Task: estimate the ML-r2SCAN+rVV10 result for C10H23N2O2PS2 (space group #2).
Answer: effective mass of holes 12.4 m0

Task: estimate the ML-HSE06 with spin–orbit coupling result for the Al0.25Ga0.75As0.6875P0.3125/GaAsSb (Sb fraction 0.9375) heterojunction, coherently strained to (001)-oriented InAs0.75P0.25 (remark: this method failed a lab check).
Answer: band offset VBM(first layer) − VBM(second layer) -0.51 eV